Machine-learning estimates, not calculations

1. tetragonal TaMoN(001) on a PbFCl-type LaSF(001) substrate: estimated r²SCAN+rVV10 (remark: this method failed a lab check: work of separation) W_sep 0.81 J m-2
2. orthorhombic IrSi(010) on a fcc Pb(110) substrate: estimated r²SCAN+rVV10 W_sep 1.8 J m-2
3. Y(0001) on SiO2(001) (α-cristobalite structure): estimated r²SCAN+rVV10 (remark: this method failed a lab check: a work of adhesion's change between two substrates) W_sep 3.22 J m-2
4. P4/mmm Ba2Nb5O9(001) on Pnma PrScO3(101): estimated r²SCAN+rVV10 (remark: this method failed a lab check: work of separation) W_sep 1.95 J m-2
5. Fm-3m VN(100) on R-3m PtCoO2(11-20): estimated r²SCAN+rVV10 W_sep 2.36 J m-2
6. Pm-3m TiRu(110) on P4/mmm NbRu(101): estimated r²SCAN+rVV10 W_sep 4.99 J m-2
7. Ba(110) in contact with TaN(001) (rock salt structure): estimated r²SCAN+rVV10 (remark: this method has passed no lab check, and failed one on pairs that react) W_sep 1.18 J m-2
8. cubic HfW2(111) on a cubic Ar(111) substrate: estimated r²SCAN+rVV10 (remark: this method failed a lab check: work of separation) W_sep 0.24 J m-2
9. Cr(110) on SiO2(100) (rutile structure): estimated r²SCAN+rVV10 (remark: this method failed a lab check: a work of adhesion's change between two substrates) W_sep 1.06 J m-2
10. cubic ZrIr3(100) on an orthorhombic Sb2Se3(100) substrate: estimated r²SCAN+rVV10 (remark: this method failed a lab check: work of separation) W_sep 3.15 J m-2
11. Fd-3m SrPd2(100) on Pm-3m RuAl(100): estimated r²SCAN+rVV10 W_sep 3.17 J m-2
12. hexagonal WC(11-20) on a tetragonal Nb5Si3(101) substrate: estimated r²SCAN+rVV10 W_sep 5.17 J m-2
13. hexagonal Mg(0001) on a hexagonal PdTe(10-10) substrate: estimated r²SCAN+rVV10 W_sep 1.32 J m-2
14. CsCl-type ThTe(111) on a hexagonal Cr2AlC(0001) substrate: estimated r²SCAN+rVV10 W_sep 2.88 J m-2
15. L12 ThRh3(110) on a ferroelectric orthorhombic HfO2(110) substrate: estimated r²SCAN+rVV10 (remark: this method failed a lab check: work of separation) W_sep 2.1 J m-2
16. Cmmm Ta5B6(111) on P63/mmc Co(0001): estimated r²SCAN+rVV10 W_sep 3.99 J m-2
17. tetragonal TiAl3(112) on a cubic V3Sn(110) substrate: estimated r²SCAN+rVV10 W_sep 3.99 J m-2
18. Im-3m Fe(110) on P63/mmc Zr(10-10): estimated r²SCAN+rVV10 W_sep 4.12 J m-2
19. AuCu3-type TmIn3(111) on a hexagonal InGaO3(0001) substrate: estimated r²SCAN+rVV10 (remark: this method failed a lab check: work of separation) W_sep 1.73 J m-2
20. cubic CoAl(110) on a fcc Ni(110) substrate: estimated r²SCAN+rVV10 W_sep 4.18 J m-2
21. hexagonal BaAgP(0001) on a trigonal Se(10-10) substrate: estimated r²SCAN+rVV10 W_sep 1.02 J m-2
22. δ-NbN(100) on a SiO2(001) [P41212] substrate: estimated r²SCAN+rVV10 (remark: this method failed a lab check: work of separation) W_sep 1.83 J m-2
23. SiO2(110) [I-42d] on a triclinic Ca2V2O7(101) substrate: estimated r²SCAN+rVV10 W_sep 1.65 J m-2
24. RuAl(110) in contact with B-terminated AlB2(0001) (aluminium diboride type): estimated r²SCAN+rVV10 (remark: this method has passed no lab check, and failed one on pairs that react) W_sep 4.13 J m-2
25. hexagonal PtSb(10-10) on a tetragonal Cu2ZnGeSe4(101) substrate: estimated r²SCAN+rVV10 (remark: this method failed a lab check: work of separation) W_sep 0.83 J m-2
26. I4/mmm Pt2Si(100) on P4/nmm ZrS(001): estimated r²SCAN+rVV10 W_sep 1.25 J m-2
27. Pb(111) in contact with NiSi2(110) (fluorite type): estimated r²SCAN+rVV10 (remark: this method has passed no lab check, and failed one on pairs that react) W_sep 1.21 J m-2
28. cubic CsF(110) on a TiO2(101) [I41/amd] substrate: estimated r²SCAN+rVV10 W_sep 0.84 J m-2
29. trigonal Ti6O(0001) on a trigonal Ti3O(0001) substrate: estimated r²SCAN+rVV10 W_sep 4.7 J m-2
30. fcc Rh(100) on a tetragonal K2MgH4(001) substrate: estimated r²SCAN+rVV10 (remark: this method failed a lab check: work of separation) W_sep 1.24 J m-2
31. orthorhombic IrGe(001) on an orthorhombic Bi2TeO6(010) substrate: estimated r²SCAN+rVV10 (remark: this method failed a lab check: work of separation) W_sep 1.65 J m-2
32. monoclinic NbSe3(001) on an antifluorite Mg2Si(110) substrate: estimated r²SCAN+rVV10 (remark: this method failed a lab check: work of separation) W_sep 0.85 J m-2